Neural-network predictions:

| Crystal | Space group | Method | ωp [eV] |
|---|---|---|---|
| trigonal Cu5Sn4Bi2 | No. 164 | ML-r2SCAN+rVV10 | 5.9 |
| tetragonal Sr5Sc4Zn2Co2 | No. 87 | ML-DFT (r2SCAN) | 1.7 |
| tetragonal WTaRu2 | No. 123 | ML-DFT (r2SCAN) | 6.1 |
| Hf4Cu3Bi | I4/mmm | ML-DFT (r2SCAN) | 3.0 |
| orthorhombic PdCoSi2 | No. 26 | ML-DFT (r2SCAN) | 3.5 |
| rhombohedral Nb2Co4Mo | No. 166 | ML-DFT (r2SCAN) | 2.4 |
| hexagonal SrAg4Zn | No. 187 | ML-DFT (r2SCAN) | 6.1 |
| Hf4Sc5Al10Rh3 | R-3m | ML-DFT (r2SCAN) | 2.3 |